Surrogate-model predictions

According to surrogate r²SCAN+rVV10, a tetragonal W5Si3(100)/orthorhombic BaMgF4(010) stack (remark: this method failed a lab check: work of separation) has an ideal work of separation (W_sep) of 0.61 J/m^2.
According to surrogate r²SCAN+rVV10, a fcc Pt(111)/trigonal HfSe2(0001) stack (remark: this method failed a lab check: work of separation) has an ideal work of separation (W_sep) of 1.01 J/m^2.
At the surrogate r²SCAN+rVV10 level, Ti(0001) bonded to rock salt-structured ZrC(001) (remark: this method has passed no lab check, and failed one on pairs that react) shows a separation work of 3.53 J/m^2.
According to surrogate r²SCAN+rVV10, Li(110) bonded to wolframite-structured MgWO4(010) (remark: this method failed a lab check: a work of adhesion's change between two substrates) has a separation work of 1.24 J/m^2.
According to surrogate r²SCAN+rVV10, a tetragonal Mo5Si3(101)/hexagonal Nb5N6(10-12) stack has an ideal work of separation (W_sep) of 3.27 J/m^2.
According to surrogate r²SCAN+rVV10, a cubic NiAl(111)/hexagonal C(0001) stack has an ideal work of separation (W_sep) of 0.68 J/m^2.
At the surrogate r²SCAN+rVV10 level, Zn(0001) bonded to B-terminated aluminium diboride-structured HfB2(0001) (remark: this method has passed no lab check, and failed one on pairs that react) shows a separation work of 2.32 J/m^2.
According to surrogate r²SCAN+rVV10, R-3c GaF3(0001) on P-3m1 SnS2(0001) has an ideal work of separation (W_sep) of 0.14 J/m^2.
At the surrogate r²SCAN+rVV10 level, a tetragonal Nb5Te4(100)/cubic Si(111) stack (remark: this method failed a lab check: work of separation) shows an ideal work of separation (W_sep) of 1.08 J/m^2.
According to surrogate r²SCAN+rVV10, a hexagonal Zr5Si3(10-10)/tetragonal Bi2OS2(001) stack (remark: this method failed a lab check: work of separation) has an ideal work of separation (W_sep) of 2.87 J/m^2.
According to surrogate r²SCAN+rVV10, a fcc Rh(111)/hexagonal Na3As(0001) stack (remark: this method failed a lab check: work of separation) has an ideal work of separation (W_sep) of 1.47 J/m^2.
According to surrogate r²SCAN+rVV10, CuAu(101) on MgSiN2(100) (β-NaFeO2 structure) (remark: this method failed its lab check) has a separation work of 1.62 J/m^2.
According to surrogate r²SCAN+rVV10, a cubic ZrRu(100)/cubic K2PtCl6(100) stack (remark: this method failed a lab check: work of separation) has an ideal work of separation (W_sep) of 2.41 J/m^2.
At the surrogate r²SCAN+rVV10 level, a cubic Cu3VS4(110)/cubic Si(110) stack shows an ideal work of separation (W_sep) of 1.24 J/m^2.
According to surrogate r²SCAN+rVV10, a chalcopyrite AgAlTe2(110)/rhombohedral GaF3(10-14) stack has an ideal work of separation (W_sep) of 0.87 J/m^2.
According to surrogate r²SCAN+rVV10, a cubic Mo3Ge(100)/cubic KCl(100) stack (remark: this method failed a lab check: work of separation) has an ideal work of separation (W_sep) of 0.61 J/m^2.
At the surrogate r²SCAN+rVV10 level, TiN(001) on N-ended Ta2N(11−21) (ε-Fe2N structure) (remark: this method has passed no lab check, and failed one on pairs that react) shows a separation work of 1.68 J/m^2.
At the surrogate r²SCAN+rVV10 level, a tetragonal Sr4As2O(110)/orthorhombic Cs2P3(111) stack shows an ideal work of separation (W_sep) of 0.47 J/m^2.
According to surrogate r²SCAN+rVV10, a rhombohedral B13C2(01-15)/cubic LuMg(110) stack has an ideal work of separation (W_sep) of 4.05 J/m^2.
At the surrogate r²SCAN+rVV10 level, V(110) bonded to spinel-structured MgGa2O4(001) (remark: this method failed a lab check: a work of adhesion's change between two substrates) shows a separation work of 1.88 J/m^2.
At the surrogate r²SCAN+rVV10 level, a CsCl-type NdCd(100)/rock-salt NdS(100) stack shows an ideal work of separation (W_sep) of 1.22 J/m^2.
At the surrogate r²SCAN+rVV10 level, a trigonal CaMg2Sb2(0001)/rhombohedral BaSiF6(11-20) stack shows an ideal work of separation (W_sep) of 0.49 J/m^2.
According to surrogate r²SCAN+rVV10, P6/mmm TaB2(0001) on Pm-3m TiRu(110) has an ideal work of separation (W_sep) of 5.44 J/m^2.
At the surrogate r²SCAN+rVV10 level, a hexagonal WC(10-11)/orthorhombic Ag2SO4(001) stack (remark: this method failed a lab check: work of separation) shows an ideal work of separation (W_sep) of 2.23 J/m^2.